Machine-learning estimates, not calculations

formula; symmetry; case; functional; remark; result
beta-trisilicon tetranitride; P63/m; Si-site As adjacent to N-site Ga; estimated hybrid DFT (HSE06); shallow levels aren't counted; (2+/+) level relative to the valence band maximum 1.15 eV
α-aluminium oxide; -; O-site As adjacent to Al-site B; ML-estimated hybrid DFT (HSE06); -; binding energy of the complex for Fermi energy at mid-gap (> 0 is attractive) 1.6 eV
Au; Fm-3m; La migration by the vacancy mechanism, fcc, on Au's site, paired with a vacancy of Au; ML-DFT (r2SCAN); -; migration barrier 1.63 eV
2H-MoS2; P63/mmc; W on Mo's site next to interstitial Cu; surrogate hybrid DFT (HSE06); -; binding energy of the complex for (W_Mo–Cu_i)^• from W_Mo^× + Cu_i^• (> 0 is attractive) -0.02 eV
monoclinic hafnium dioxide; P21/c; missing Hf atom adjacent to interstitial vanadium; ML-predicted hybrid DFT (HSE06); shallow levels aren't counted; (2-/3-) level's depth below the conduction band minimum 1.23 eV
4H-carborundum; -; Si-site Mg adjacent to Si-site Te; surrogate hybrid DFT (HSE06); -; binding energy of the complex for (Mg_Si–Te_Si)^× from Mg_Si′′ + Te_Si^•• (> 0 is attractive) 1.83 eV
wurtzite gallium(III) nitride; P63mc; Ga-site Li adjacent to interstitial K; ML-predicted hybrid DFT (HSE06); -; binding energy of the complex for (Li_Ga–K_i)′ from Li_Ga′′ + K_i^• (> 0 is attractive) 1.71 eV
c-elemental silicon; -; substitutional Pd impurity adjacent to interstitial Co; ML-hybrid DFT (HSE06); -; binding energy of the complex for (Pd_Si–Co_i)^× from Pd_Si′ + Co_i^• (> 0 is attractive) 0.97 eV
ZnTe; F-43m; Ru migration by the interstitial mechanism, zinc-blende, charge +1; estimated DFT (r2SCAN); -; migration barrier 0.79 eV
hafnium zirconate; Pc; Zr-site Al adjacent to interstitial Co, modeled as an ordered alloy; ML-estimated hybrid DFT (HSE06); -; binding energy of the complex for (Al_Zr–Co_i)^× from Al_Zr′ + Co_i^• (> 0 is attractive) 0.74 eV
anatase (titania); -; Ti-site Zr adjacent to a missing Ti atom; surrogate hybrid DFT (HSE06); -; binding energy of the complex for neutral pair from neutral constituents (> 0 is attractive) 0.15 eV
tetragonal strontium titanium oxide; I4/mcm; Sr-site As adjacent to Sr-site Na; surrogate hybrid DFT (HSE06); -; binding energy of the complex for Fermi energy at the conduction band edge (> 0 is attractive) -0.1 eV
alpha-quartz GeO2; P3121; B on Ge's site next to Ti on Ge's site; surrogate hybrid DFT (HSE06); -; binding energy of the complex for (B_Ge–Ti_Ge)^× from B_Ge^× + Ti_Ge^× (> 0 is attractive) 0.32 eV
magnesia; Fm-3m; interstitial Be adjacent to interstitial Fe; ML-predicted hybrid DFT (HSE06); -; binding energy of the complex for (Be_i–Fe_i)^••••• from Be_i^•• + Fe_i^••• (> 0 is attractive) -1.87 eV
monoclinic gallia; -; Ga-site Hf adjacent to O-site Si; ML-hybrid DFT (HSE06); -; binding energy of the complex for (Hf_Ga–Si_O)^••• from Hf_Ga^• + Si_O^•• (> 0 is attractive) -0.93 eV
low quartz (silicon dioxide); -; interstitial C adjacent to interstitial Fe; estimated hybrid DFT (HSE06); shallow levels aren't counted; (+/0) level relative to the valence band maximum 3.61 eV
wurtzite ZnO; P63mc; Sn on Zn's site next to interstitial N; ML-predicted hybrid DFT (HSE06); shallow levels aren't counted; (2+/+) level relative to the valence band maximum 0.46 eV
hexagonal boron nitride; -; B-site As adjacent to B-site Fe; estimated hybrid DFT (HSE06); -; binding energy of the complex for (As_B–Fe_B)^•• from As_B^•• + Fe_B^× (> 0 is attractive) 0.36 eV
zinc-blende ZnS; -; Hf_i migration, q=+3; estimated hybrid DFT (HSE06); -; migration barrier 1.54 eV
rock-salt titanium mononitride; -; vacancy-assisted diffusion of substitutional S on Ti sites; estimated DFT (r2SCAN); -; migration barrier 3.94 eV
ZrO2; P42/nmc; Sc migration by the vacancy mechanism, tetragonal, on Zr's site, paired with a vacancy of Zr, charge -5; estimated DFT (r2SCAN); -; migration barrier 2.98 eV
fluorite calcium difluoride; -; Ca-site Mg adjacent to F-site O; ML-predicted hybrid DFT (HSE06); shallow levels aren't counted; (0/-) level relative to the valence band maximum 4.12 eV
zircon (ZrSiO4); -; Zr-site Fe adjacent to interstitial Ni; ML-estimated hybrid DFT (HSE06); -; binding energy of the complex for (Fe_Zr–Ni_i)^•• from Fe_Zr^× + Ni_i^•• (> 0 is attractive) 1.39 eV
Si2N2O; Cmc21; C on N's site next to Re on Si's site; ML-hybrid DFT (HSE06); -; binding energy of the complex for Fermi energy at the valence band edge (> 0 is attractive) 0.64 eV
bixbyite indium sesquioxide; -; In-site Y adjacent to interstitial Cr; estimated hybrid DFT (HSE06); -; binding energy of the complex for (Y_In–Cr_i)^• from Y_In^× + Cr_i^• (> 0 is attractive) 0.12 eV
cubic yttrium(III) oxide; -; O-site N adjacent to interstitial Cu; estimated hybrid DFT (HSE06); shallow levels aren't counted; (0/2-) level relative to the valence band maximum 5.2 eV
hexagonal lanthanum(III) oxide; -; Ta_i migration, q=+2; surrogate hybrid DFT (HSE06); -; migration barrier 1.55 eV
zinc-blende gallium(III) phosphide; F-43m; Ga-site Y adjacent to a missing Ga atom; ML-estimated hybrid DFT (HSE06); -; binding energy of the complex for (Y_Ga–V_Ga)′′ from Y_Ga^× + V_Ga′′ (> 0 is attractive) 0.4 eV
zinc-blende cadmium(II) telluride; -; B_i migration, q=0; ML-predicted DFT (r2SCAN); -; migration barrier 0.75 eV
cubic Sc2O3; Ia-3; La on Sc's site next to N on O's site; ML-hybrid DFT (HSE06); -; binding energy of the complex for (La_Sc–N_O)^• from La_Sc^× + N_O^• (> 0 is attractive) 0.3 eV
hafnium orthosilicate; I41/amd; Si-site Al adjacent to Si-site Cu; estimated hybrid DFT (HSE06); -; binding energy of the complex for Fermi energy at the valence band edge (> 0 is attractive) 0.37 eV
zinc-blende indium(III) phosphide; F-43m; P-site F adjacent to interstitial Na; estimated hybrid DFT (HSE06); shallow levels aren't counted; (+/0) level relative to the valence band maximum 1.31 eV